{"compound": "CuInMg2", "space_group": "P4/mmm, #123", "method": "ML-DFT-r2SCAN", "rigidity modulus [GPa]": 21.7}
{"compound": "AgCeIn4Se8", "space_group": "R3m, #160", "method": "ML-r2SCAN+rVV10", "rigidity modulus [GPa]": 13.1}